Approximate values from a learned model.

A neutral vacancy on the Zn sublattice in tetragonal Zn3BeO4 (space group I-42m) (Zn-rich) was studied in ML-DFT-r2SCAN, where its ΔEf equals 6.11 eV.
Within ML-r2SCAN with HSE06 band edges, GaN (000-1) with a Pd2Ga overlayer (remark: this method failed a lab check) is found to have an n-SBH of 2.08 eV.
Within ML-DFT-r2SCAN, amorphous SiO2/HfO2 with a mixed-oxide dipole layer (50% Tc, 50% Ti) (remark: a learned potential made the glass; this method failed a lab check; the HfO2 is largely crystalline) is found to have a threshold-voltage change (ΔVTH) of -0.215 V.
Within ML-DFT-r2SCAN, the a-HfO2–Cd3Hf interface, with 2 interfacial O atoms per nm² (remark: a learned potential made the glass; this method failed a lab check) is found to have an effective work function of 3.78 eV.
Within ML-r2SCAN+rVV10 with HSE06 band edges, RuAl (111)/KF (100) (remark: this method failed a lab check) is found to have an n-SBH of 2.50 eV.
Within ML-r2SCAN+rVV10 with HSE06 band edges, MoSe2 (0001) on CuInS2 (110) is found to have a valence band offset of MoSe2 with respect to CuInS2 of 0.26 eV.
a monoclinic Sr3Y2Lu2O9(010) slab (space group P2/c) was studied in ML-DFT-r2SCAN, where its surface formation energy equals 1.16 J/m^2.
A neutral vacancy on the S sublattice in α-La2S3 (S-rich) was studied in ML-r2SCAN+rVV10, where its ΔEf equals 3.49 eV.
A dilute Nb solute in Hf (space group P63/mmc) was studied in ML-DFT-r2SCAN, where its E_sol relative to the pure solute element equals 0.64 eV.
Within ML-DFT-r2SCAN, hexagonal HfNiBe4 (space group P-6m2) is found to have a predicted VBM–CBM gap of 0.00 eV.
monoclinic BaLa4Si2NiO12 (space group Pm) was studied in ML-r2SCAN+U and HSE06, where its low-frequency dielectric constant equals 20.5.
RhPb2 on InAlP2(001) was studied in ML-DFT-r2SCAN, where its interfacial energy γ equals 0.60 J/m^2.